Machine-learning estimates, not calculations

[ML-HSE06 hybrid DFT] ZnO (zinc(II) oxide), Sc_Zn–v_Zn pair (remark: shallow levels aren't counted): ε(0/-) − E_v = 0.69 eV
[ML-estimated HSE06 hybrid DFT] HfZrO4 (space group Pc), Na on Hf's site next to Ta on Zr's site, an ordered alloy (remark: shallow levels aren't counted): ε(0/2-) − E_v = 1.38 eV